Machine-learning estimates for known or invented materials (not calculations)

We ran ML-r2SCAN on tetragonal TaCuIr2 (No. 123) and found that its spin wave (SW) bandwidth WSW is 202 meV.